Surrogate-model predictions for real and hypothetical materials.

ML-DFT (r2SCAN) predicts that a WSi electrode on amorphous ZrO₂ (remark: a learned potential made the glass) has an unrelaxed interfacial separation energy per unit area of 1.7 J/m^2.

ML-DFT (r2SCAN) gives largely disordered CaMo on amorphous SiO2 (remark: a learned potential made the glass) an unrelaxed interfacial separation energy per unit area of 3.2 J/m^2.

ML-DFT (r2SCAN) predicts that a crystalline Ti₃Hf electrode on amorphous Al₂O₃, with 7 O/nm² at the interface (remark: a learned potential made the glass) has an unrelaxed interfacial separation energy per unit area of 2.4 J/m^2.

ML-DFT (r2SCAN) predicts that a Cr₃Rh electrode on amorphous Al₂O₃ (remark: a learned potential made the glass) has an unrelaxed interfacial separation energy per unit area of 2.1 J/m^2.

ML-DFT (r2SCAN) predicts that a Lu₃Ni electrode on amorphous HfO₂ (remark: a learned potential made the glass) has an unrelaxed interfacial separation energy per unit area of 4.0 J/m^2.

ML-DFT (r2SCAN) predicts that a Co₃Ti electrode on amorphous Al₂O₃ (remark: a learned potential made the glass) has an unrelaxed interfacial separation energy per unit area of 2.4 J/m^2.

ML-DFT (r2SCAN) gives largely disordered Ca3Ru on amorphous HfO2 with 7 O/nm² between them (remark: a learned potential made the glass) an unrelaxed interfacial separation energy per unit area of 3.1 J/m^2.

ML-DFT (r2SCAN) gives a CuNi electrode on amorphous ZrO₂ (remark: a learned potential made the glass) an unrelaxed interfacial separation energy per unit area of 1.5 J/m^2.